Surrogate-model predictions

With estimated r2SCAN+rVV10, we obtain for Pm-3m LaPb3(111) on C2/m Ni3Sn4(001) a work of separation of 1.46 J m⁻².
With estimated r2SCAN+rVV10, we obtain for P4/mmm TiAlN2(001) [rock salt (100)] on Fdd2 Y3Ge5(001) a work of separation of 2.4 J m⁻².